| compound | functional | remark | work of separation [J/m²] |
|---|---|---|---|
| MnSe2 in bilayer form | ML-r²SCAN+rVV10 | this method failed a lab check | 0.32 |
| bilayer CdTeS4 | ML-r²SCAN+rVV10 | this method failed a lab check | 0.32 |
| SrHBr in bilayer form | ML-r²SCAN+rVV10 | this method failed a lab check | 0.32 |
| TaNiSe2 in bilayer form | ML-r²SCAN+rVV10 | this method failed a lab check | 0.36 |
| LiReO2F4 in bilayer form | ML-r²SCAN+rVV10 | this method failed a lab check | 0.30 |
| Nb2CPd2 in bilayer form | ML-r²SCAN+rVV10 | this method failed a lab check | 0.42 |
| Ti2AsTe2 in bilayer form | ML-r²SCAN+rVV10 | this method failed a lab check | 0.37 |
| Ni5AlI2 in bilayer form | ML-r²SCAN+rVV10 | this method failed a lab check | 0.35 |
| bilayer ZrNI | ML-r²SCAN+rVV10 | this method failed a lab check | 0.26 |
| As2SeS2 in bilayer form | ML-r²SCAN+rVV10 | this method failed a lab check | 0.29 |
| Rh3S4Cl in bilayer form | ML-r²SCAN+rVV10 | this method failed a lab check | 0.39 |
| Ti2PS2 in bilayer form | ML-r²SCAN+rVV10 | this method failed a lab check | 0.37 |
| bilayer CoTe2 | ML-r²SCAN+rVV10 | this method failed a lab check | 0.79 |
| La2PBr2 in bilayer form | ML-r²SCAN+rVV10 | this method failed a lab check | 0.20 |
| HfAs3 in bilayer form | ML-r²SCAN+rVV10 | this method failed a lab check | 0.41 |
| HfTeS4 in bilayer form | ML-r²SCAN+rVV10 | this method failed a lab check | 0.26 |
| PdAsS in bilayer form | ML-r²SCAN+rVV10 | this method failed a lab check | 0.46 |
| As2SeO6 in bilayer form | ML-r²SCAN+rVV10 | this method failed a lab check | 0.37 |
| ZnIn2Se4 in bilayer form | ML-r²SCAN+rVV10 | this method failed a lab check | 0.34 |
| Ca2FeO3I in bilayer form | ML-r²SCAN+rVV10 | this method failed a lab check | 0.29 |
| AuLiCl4 in bilayer form | ML-r²SCAN+rVV10 | this method failed a lab check | 0.21 |
| bilayer TaMn2Te3 | ML-r²SCAN+rVV10 | this method failed a lab check | 0.33 |
| CuC2NH2I in bilayer form | ML-r²SCAN+rVV10 | this method failed a lab check | 0.25 |
| bilayer BeTl2Se4 | ML-r²SCAN+rVV10 | this method failed a lab check | 0.31 |